# Predictions of a model fitted to DFT for real and hypothetical materials (not first-principles results)

ML-r2SCAN+rVV10 run on YTaF8 (space group I212121), (012) surface finished: surface energy = 0.49 J m⁻²
ML-r2SCAN run on NiRh5Pt6 (space group Immm), (114) slab finished: surface energy = 2.00 J m⁻²